# Neural-network predictions for materials that may not exist (not first-principles results)

tetragonal LaBiSb2O8 (space group I-4m2) was studied in ML-r²SCAN, where its predicted hydrostatic deformation potential of the lowest direct gap (dE/d ln V) equals -1.4 eV.
Within ML-r²SCAN+rVV10, Au(111) deposited on Zr-terminated CaZrO3(010) (orthorhombic perovskite type) (remark: this method failed a lab check) is found to have an adhesion energy W_ad (capped at twice the metal's surface energy) of 1.0 J/m^2.